Surrogate-model predictions

estimated HSE06 predicts that F on O's site next to interstitial Cu in monoclinic HfO2 (P21/c) (remark: shallow levels aren't counted) has a location of ε(+2/0) above the valence band edge of 4.49 eV.